None of the values below was calculated or measured; each is a machine-learned estimate of what the named method would yield. Some random noise has been added.

Turning to Ga on Si's site next to Sc on Si's site in α-quartz SiO2 (P3221), the ML-HSE06 complex binding energy for neutral defects (isolated defects minus complex) amounts to 0.58 eV.
The ML-HSE06 functional places the Eb for neutral pair from neutral constituents (> 0 is attractive) for a defect pair of substitutional fluorine and substitutional nitrogen in Ge at about 2.0 eV.
Density functional theory with ML-r²SCAN puts the segregation energy (minimum dopant energy over interface sites minus its energy within the semiconductor) for Li at an interstitial site in the interfacial region of Ti₂AlN/Si(001) (remark: an idealized interface) at -0.67 eV.
What does ML-r²SCAN give for the bulk-to-interface transfer energy (dopant energy at the best interface site minus that in the semiconductor) of the As_Si substitutional defect at the interface of Si(111) with an overlayer of Rh₂Sn (remark: an idealized interface)? -0.9 eV.
Result for the N interstitial complexed with the Li interstitial (Nᵢ–Liᵢ) in zinc-blende Si₀.₅Ge₀.₅ (F-43m, an ordered alloy), ML-HSE06 level, binding energy (positive if they attract) (between neutral defects): 1.5 eV.
Going by ML-r²SCAN, the relaxed work of adhesion for Ag(001) on Ta-ended Ta₂B(001) (CuAl2 structure) with Cl at an areal density of 10.5 nm^-2 between them (remark: not checked against measurements) should be 0.1 J/m2.
The predicted interfacial segregation energy for Se on a host lattice site at the interface that Si(110) forms with Ir₂Si (remark: an idealized interface), using ML-r²SCAN, is -1.7 eV.
